Estimated by a model fitted to DFT

C-type Y$_2$O$_3$, complex formed by yttrium-site titanium and a manganese interstitial defect
functional: ML-HSE06
pair binding energy (Ti$_\text{Y}$′ + Mn$_\text{i}^{×}$ ⇌ (Ti$_\text{Y}$-Mn$_\text{i}$)′, positive means attraction): 0.81 eV

bixbyite In2O3 in Ia-3, Hf on In's site next to Nb on In's site
functional: ML-HSE06
pair binding energy (Fermi energy at the conduction band edge, positive means attraction): -0.57 eV

m-HfO$_2$, complex formed by hafnium-site silver and hafnium-site zirconium
functional: ML-estimated HSE06
pair binding energy (Fermi energy at the conduction band edge, positive means attraction): -0.01 eV

wurtzite GaN, complex formed by nitrogen-site fluorine and nitrogen-site tellurium
functional: ML-predicted HSE06
pair binding energy (Fermi energy at mid-gap, positive means attraction): -0.56 eV

alpha-quartz SiO2 in P3221, Al on Si's site next to interstitial H
functional: ML-predicted HSE06
pair binding energy (Al$_\text{Si}$′ + H$_\text{i}^{•}$ ⇌ (Al$_\text{Si}$-H$_\text{i}$)$^{×}$, positive means attraction): 1.68 eV

beta-Ga2O3 in C2/m, Ca on Ga's site next to interstitial N
functional: ML-predicted HSE06
pair binding energy (Fermi level at the host's own trapped hole's level, positive means attraction): 0.63 eV

wurtzite ZnO in P6$_3$mc, No. 186, complex formed by an oxygen vacancy and a lithium interstitial defect
functional: estimated HSE06
pair binding energy (V$_\text{O}^{••}$ + Li$_\text{i}^{•}$ ⇌ (V$_\text{O}$-Li$_\text{i}$)$^{•••}$, positive means attraction): -0.88 eV

wurtzite BeO in P6$_3$mc, No. 186, complex formed by beryllium-site sodium and beryllium-site silicon
functional: estimated HSE06
pair binding energy (Na$_\text{Be}$′ + Si$_\text{Be}^{×}$ ⇌ (Na$_\text{Be}$-Si$_\text{Be}$)′, positive means attraction): 0.39 eV

cubic BAs in F-43m, F on As's site next to S on As's site
functional: ML-estimated HSE06
pair binding energy (F$_\text{As}^{•}$ + S$_\text{As}^{•}$ ⇌ (F$_\text{As}$-S$_\text{As}$)$^{••}$, positive means attraction): 0.1 eV

α-Al$_2$O$_3$ in R$\bar{3}$c, No. 167, complex formed by aluminum-site manganese and a cobalt interstitial defect
functional: ML-HSE06
pair binding energy (neutral pair from neutral constituents, positive means attraction): 4.29 eV

4H-SiC, complex formed by silicon-site beryllium and silicon-site vanadium
functional: estimated HSE06
pair binding energy (Be$_\text{Si}$′ + vanadium$_\text{Si}^{×}$ ⇌ (Be$_\text{Si}$-vanadium$_\text{Si}$)′, positive means attraction): 1.14 eV

monoclinic ZnGaInO$_4$ in P2/m, No. 10, complex formed by indium-site boron and gallium-site tin, chemically ordered alloy
functional: ML-HSE06
pair binding energy (Fermi energy at the conduction band edge, positive means attraction): 0.24 eV